# Properties predicted by machine learning for materials that may not exist (not calculations)

We ran ML-r2SCAN+rVV10 on hexagonal TiSe(10-10) deposited on ZnTe(100) [Fm-3m] (remark: this method failed a lab check) and found that its work of interfacial separation is 0.78 J m⁻².
We ran ML-r2SCAN+rVV10 on Pm-3m YB6(111) on P-4m2 AlInP2(100) [zincblende (110)] (remark: this method failed a lab check) and found that its work of interfacial separation is 1.02 J m⁻².
We ran ML-r2SCAN+rVV10 on marcasite-type NiSb2(010) deposited on monoclinic LaNbO4(110) (remark: this method failed a lab check) and found that its work of interfacial separation is 0.43 J m⁻².
We ran ML-r2SCAN+rVV10 on hexagonal Zr(10-11) deposited on hexagonal ZnO(0001)A (remark: this method failed a lab check) and found that its work of interfacial separation is 4.20 J m⁻².
We ran ML-r2SCAN+rVV10 on α-CaF2(110) deposited on scheelite HfGeO4(112) (remark: this method failed a lab check) and found that its work of interfacial separation is 1.29 J m⁻².
When cubic CaSe(100) deposited on rhombohedral CuFeO2(01-12) is calculated with ML-r2SCAN+rVV10 (remark: this method failed a lab check), the work of interfacial separation is 0.68 J m⁻².
When body-centered cubic Nb(100) deposited on tetragonal Cu2CdGeSe4(001) is calculated with ML-r2SCAN+rVV10 (remark: this method failed a lab check), the work of interfacial separation is 3.15 J m⁻².
We ran ML-r2SCAN+rVV10 on tetragonal Cr5B3(112) deposited on cubic Si(111), coincidence cell 2 (remark: this method failed a lab check) and found that its work of interfacial separation is 4.07 J m⁻².
We ran ML-r2SCAN+rVV10 on NaCl-type ThP(100) deposited on cubic C(100) (remark: this method failed a lab check) and found that its work of interfacial separation is 3.06 J m⁻².
We ran ML-r2SCAN+rVV10 on Fm-3m Pt(111) on Fm-3m NbC(100) (remark: this method failed a lab check) and found that its work of interfacial separation is 3.22 J m⁻².
When Fm-3m YSb(100) on Fm-3m Mg2Sn(111) is calculated with ML-r2SCAN+rVV10 (remark: this method failed a lab check), the work of interfacial separation is 0.83 J m⁻².
We ran ML-r2SCAN+rVV10 on cubic ScS(100) deposited on cubic TaC(100) (remark: this method failed a lab check) and found that its work of interfacial separation is 1.22 J m⁻².
When orthorhombic MgGeN2(100) deposited on tetragonal SnO2(110) is calculated with ML-r2SCAN+rVV10 (remark: this method failed a lab check), the work of interfacial separation is 1.84 J m⁻².
We ran ML-r2SCAN+rVV10 on rhombohedral La4Ti3O12(10-14) deposited on cubic BaS(100) (remark: this method failed a lab check) and found that its work of interfacial separation is 0.80 J m⁻².
We ran ML-r2SCAN+rVV10 on Im-3m Na(110) on R-3 CaPdF6(01-12) (remark: this method failed a lab check) and found that its work of interfacial separation is 4.40 J m⁻².
When double perovskite Ca3WO6(10-1) deposited on hexagonal MoSe2(0001) is calculated with ML-r2SCAN+rVV10 (remark: this method failed a lab check), the work of interfacial separation is 0.38 J m⁻².